Neural-network predictions for real and hypothetical materials.

## RbNaNpH6 [P-1]
ML-r²SCAN+rVV10 results
distance to the next conduction band of its spin: 0.08 eV

## LiPuWO4(SeO4) [I-4]
ML-r2SCAN results
distance to the next conduction band of its spin: 0.17 eV

## Rb2RuO3 [P6_3/m]
ML-r2SCAN results
distance to the next conduction band of its spin: 0.01 eV

## Si10H6Cl4CuF2N2 [P-1]
ML-r²SCAN+rVV10 results
distance to the next conduction band of its spin: 0.37 eV